# Approximate values from a learned model for real and hypothetical materials (not calculations)

According to ML-HSE06 + spin-orbit coupling, In0.25Ga0.75As0.5625Sb0.4375/Al0.625Ga0.375As0.5Sb0.5 on InP(001) (remark: this method failed a lab check) has a CBM of Al0.625Ga0.375As0.5Sb0.5 relative to In0.25Ga0.75As0.5625Sb0.4375 of 0.70 eV.
At the ML-r2SCAN+rVV10 level, Tl(0001) on MgCl2(0001) (remark: this method failed a lab check) shows a work of separation W_sep of 0.21 J/m².
At the ML-r2SCAN level, the (01-15) surface of Nb2Sn2C [R-3m] shows a specific surface energy of 1.10 J/m².
According to ML-DD-RSH-CAM, a Sb vacancy defect in Zn2Sn2SbAs3 [No. 5] (remark: further charges may be stable) has a (0/-) CTL above the VBM of 0.28 eV.
According to ML-r2SCAN with hybrid band edges, amorphous BeSe on InAs (remark: a learned potential made the glass; this method failed a lab check) has a conduction band offset (BeSe minus InAs) of 3.00 eV.
At the ML-HSE06, on the structure from r2SCANh level, Rb14InAu10O3 [Immm] shows an ion-clamped dielectric constant from the HSE06 hybrid functional of 4.41.
According to ML-r2SCAN, LaMgCu6 [No. 123] has a rigidity modulus of 26.3 GPa.
At the ML model of a learned potential level, a-Si0.58Al0.42O1.28N0.34 shows a dens. of 2.65 g/cm^3.
At the ML-r2SCAN+rVV10 level, amorphous W48Sr31Sn14Ga7 oxide (remark: a learned potential made the glass) shows a modulus of elasticity in tension of 47.6 GPa.
At the ML-r2SCAN level, the ScB12/AlN(000-1) interface shows a specific interfacial energy of 1.79 J/m².
At the ML-r2SCAN+rVV10 with HSE06 band edges level, Al(100)/ZnSb(010) (remark: this method failed a lab check) shows an electron Schottky barrier of 0.53 eV.
According to ML-r2SCAN, the (0001) surface of BaRh2Sn [P63/mmc] has an electron work function of 1.56 eV.
According to ML-r2SCAN+rVV10, MnW2O8 [No. 164] has a low-frequency dielectric constant of 9.5.
According to ML-r2SCAN+rVV10, a-SiO2–Li2O–Al2O3 (78 mol% SiO2, 14.6 mol% Li2O, 7.3 mol% Al2O3) (remark: a learned potential made the glass) has a dens. of 2.33 g/cm^3.
At the ML-r2SCAN+rVV10 level, Zn2InPSe2 [No. 156] shows a predicted energy band gap of 1.33 eV.
According to ML-r2SCAN, Y11Al20VO48 [No. 22] has an optical dielectric constant of 3.52.
According to ML-r2SCAN+U, the (11-22) surface of Y4InCu2WO12 [P-6m2] has an ionization potential of 4.93 eV.
According to ML-r2SCAN+rVV10, the (011) surface of BaZnGeS4 [I222] (from the bulk band edges) has an ionization potential of 5.67 eV.
According to ML-r2SCAN+rVV10, Al(001) on a LaGaO3(010) substrate (remark: this method failed a lab check) has a work of separation W_sep of 2.43 J/m².
At the ML-r2SCAN level, Sc4FeSr [No. 21] shows an E_form of 0.11 eV per atom.
According to ML-r2SCAN, crystalline Zr3TaC4 on amorphous HfO2 (remark: a learned potential made the glass) has an unrelaxed Wad of 1.77 J/m².
At the ML model of a dielectric-dependent hybrid + spin-orbit coupling level, the interface of KxNa1−xTaO3 (x = 0.5) with PbTiO3 grown on LSAT(001) (remark: this method failed a lab check) shows a CBM of PbTiO3 relative to K0.5Na0.5TaO3 of -0.27 eV.
According to ML-r2SCAN, amorphous Ti53Ta36Si11 oxide (remark: a learned potential made the glass) has a static relative permittivity εr of 20.2.
According to ML-HSE06 + spin-orbit coupling, the interface of ZnS1−xTex (x = 0.375) with Zn0.6875Mg0.3125S0.5625Se0.4375 grown on GaAs(001) (remark: this method failed a lab check) has a CBM of Zn0.6875Mg0.3125S0.5625Se0.4375 relative to ZnS0.625Te0.375 of 0.00 eV.